Q: What does ML-r2SCAN give for Ga4B6O15 in R3, rhombohedral (at 300 K)?
A: The lattice contribution to thermal conductivity in the isotopically pure limit is 7.8 W/mK.

Q: What does ML-r2SCAN+rVV10 give for CsCd2AlTe4 in P3121, trigonal (temperature: 300)?
A: The isotope-pure κph at T = 300 K, averaged over directions (BTE, r2SCAN) is 0.48 W/mK.

Q: What does ML-r2SCAN give for La3Al5HfO14 in P321, trigonal?
A: The isotope-pure κph at T = 300 K, averaged over directions (BTE, r2SCAN) is 2.55 W/mK.

Q: What does ML-r2SCAN give for Be4FeSbO8 in Cmmm, orthorhombic (at 300 K)?
A: The lattice contribution to thermal conductivity in the isotopically pure limit is 28.2 W/mK.

Q: What does ML-r2SCAN give for Cs2La2Ti3O10 in I4/mmm (temperature: 300)?
A: The isotope-pure κph at T = 300 K, averaged over directions (BTE, r2SCAN) is 3.3 W/mK.

Task: estimate the ML-r2SCAN+rVV10 result for Ag2Cr2GeS6 in C2/m (at 300 K).
Answer: lattice contribution to thermal conductivity in the isotopically pure limit 6.2 W/mK

Q: What does ML-r2SCAN give for Ba3MgAs2O9 in P63/mmc (at 300 K)?
A: The lattice contribution to thermal conductivity in the isotopically pure limit is 3.3 W/mK.

Task: estimate the ML-r2SCAN result for B2TeO5 in C2/c, monoclinic.
Answer: isotope-pure κph at T = 300 K, averaged over directions (BTE, r2SCAN) 1.88 W/mK

Task: estimate the ML-r2SCAN result for Sr2GaNbO6 in Fm-3m, cubic (at 300 K).
Answer: lattice contribution to thermal conductivity in the isotopically pure limit 5.8 W/mK

Task: estimate the ML-r2SCAN result for Sr2PbZrO6 in P21/c (at 300 K).
Answer: lattice contribution to thermal conductivity in the isotopically pure limit 3.3 W/mK

Q: What does ML-r2SCAN give for CsHf2N3 in P-3m1?
A: The isotope-pure κph at T = 300 K, averaged over directions (BTE, r2SCAN) is 10.1 W/mK.

Q: What does ML-r2SCAN+U give for MgCr2CdSn2O12 in I-4m2, tetragonal (at 300 K)?
A: The lattice contribution to thermal conductivity in the isotopically pure limit is 2.00 W/mK.

Q: What does ML-r2SCAN give for K3NaHf2O6 in C2/m, monoclinic (at 300 K)?
A: The lattice contribution to thermal conductivity in the isotopically pure limit is 5.1 W/mK.

Q: What does ML-r2SCAN+rVV10 give for Ba11Sb4Te5 in Cc (at 300 K)?
A: The lattice contribution to thermal conductivity in the isotopically pure limit is 0.82 W/mK.

Q: What does ML-r2SCAN+rVV10 give for LiGa(SO4)2 in C2/m, monoclinic (at 300 K)?
A: The lattice contribution to thermal conductivity in the isotopically pure limit is 2.79 W/mK.

Q: What does ML-r2SCAN+rVV10 give for TiGeO3 in R-3, rhombohedral?
A: The isotope-pure κph at T = 300 K, averaged over directions (BTE, r2SCAN) is 11.0 W/mK.

Q: What does ML-r2SCAN give for Zn4B6O12Se in I-43m, cubic (at 300 K)?
A: The lattice contribution to thermal conductivity in the isotopically pure limit is 20.6 W/mK.

Task: estimate the ML-r2SCAN result for K3In3Si20 in Pm-3n, cubic (temperature: 300).
Answer: isotope-pure κph at T = 300 K, averaged over directions (BTE, r2SCAN) 4.6 W/mK

Task: estimate the ML-r2SCAN result for Sc2InO3F3 in C2 (at 300 K).
Answer: lattice contribution to thermal conductivity in the isotopically pure limit 5.3 W/mK

Q: What does ML-r2SCAN give for BaCaCd2F8 in I-4, tetragonal (at 300 K)?
A: The lattice contribution to thermal conductivity in the isotopically pure limit is 1.19 W/mK.

Q: What does ML-r2SCAN+rVV10 give for Li2CdSiS4 in I-4, tetragonal?
A: The isotope-pure κph at T = 300 K, averaged over directions (BTE, r2SCAN) is 5.6 W/mK.

Q: What does ML-r2SCAN give for AcMg2Bi3Sb2O14 in P-1, triclinic (at 300 K)?
A: The lattice contribution to thermal conductivity in the isotopically pure limit is 2.28 W/mK.

Task: estimate the ML-r2SCAN result for BeIn2Po4 in I-4 (at 300 K).
Answer: lattice contribution to thermal conductivity in the isotopically pure limit 2.93 W/mK

Task: estimate the ML-r2SCAN result for AlSbO4 in Pbcn, orthorhombic (at 300 K).
Answer: lattice contribution to thermal conductivity in the isotopically pure limit 23.8 W/mK